Surrogate-model predictions

1. cubic carborundum (F-43m, No. 216), carbon-vacancy-assisted migration of carbon-site nitrogen, 3C, q = 0: estimated DFT-r2SCAN migration barrier 3.96 eV
2. cubic cerium(IV) oxide, interstitial vanadium adjacent to a gallium dopant on a cerium site: ML-predicted DFT-HSE06 binding energy (positive if they attract) (between neutral defects) 3.71 eV
3. cubic indium monophosphide (F-43m, No. 216), beryllium dopant on an indium site adjacent to a boron dopant on an indium site: surrogate DFT-HSE06 binding energy (positive if they attract) (Fermi level at the conduction band's bottom) -0.16 eV
4. HfZrO4 (Pc), Ta on Zr's site next to a vacancy of Hf, an ordered alloy: estimated DFT-HSE06 (remark: shallow levels aren't counted) transition level above valence band (+1/0) 1.39 eV
5. polar orthorhombic hafnium dioxide (Pca21, No. 29), titanium dopant on a hafnium site adjacent to a barium dopant on a hafnium site: surrogate DFT-HSE06 binding energy (positive if they attract) (between neutral defects) 0.95 eV
6. zinc-blende gallium monoarsenide, indium dopant on a gallium site adjacent to an arsenic-on-gallium antisite defect: estimated DFT-HSE06 binding energy (positive if they attract) (As_Ga(+2) + In_Ga(0) → As_Ga–In_Ga(+2)) 0.01 eV
7. tetragonal strontium titanium oxide (I4/mcm, No. 140), Ge_i diffusion, tetragonal, q = +2: ML-predicted DFT-r2SCAN migration barrier 1.4 eV
8. 2H-MoS2 (P63/mmc), Ca on Mo's site next to In on Mo's site: ML-estimated DFT-HSE06 binding energy (positive if they attract) (Fermi level at the valence band's top) 0.79 eV
9. α-quartz silicon(IV) oxide, interstitial beryllium adjacent to a barium dopant on a silicon site: estimated DFT-HSE06 binding energy (positive if they attract) (Ba_Si(0) + Be_i(+2) → Ba_Si–Be_i(+2)) 2.28 eV
10. bixbyite indium sesquioxide (Ia-3, No. 206), silicon dopant on an indium site adjacent to a calcium dopant on an indium site: ML-predicted DFT-HSE06 binding energy (positive if they attract) (Ca_In(-1) + Si_In(+1) → Ca_In–Si_In(0)) 0.67 eV
11. BN (F-43m), Sr on B's site next to interstitial H: ML-predicted DFT-HSE06 (remark: shallow levels aren't counted) transition level below conduction band (+1/0) 5.02 eV
12. wurtzite aluminium nitride (P63mc, No. 186), interstitial manganese adjacent to an oxygen dopant on a nitrogen site: ML-predicted DFT-HSE06 binding energy (positive if they attract) (Fermi level at the valence band's top) -2.18 eV
13. alpha-calcium difluoride, scandium dopant on a calcium site adjacent to a chlorine dopant on a fluorine site: estimated DFT-HSE06 binding energy (positive if they attract) (Cl_F(0) + Sc_Ca(0) → Cl_F–Sc_Ca(0)) 0.55 eV
14. GaP (F-43m), Br migration by the interstitial mechanism, zinc-blende, charge +3: ML-DFT-r2SCAN migration barrier 1.68 eV
15. rutile SnO2 (P42/mnm), I on O's site next to interstitial K: ML-estimated DFT-HSE06 binding energy (positive if they attract) (I_O(+1) + K_i(+1) → I_O–K_i(+2)) -0.2 eV
16. MgO (Fm-3m), As migration by the vacancy mechanism, rock-salt, on O's site, paired with a vacancy of O, charge +1: ML-estimated DFT-r2SCAN migration barrier 2.98 eV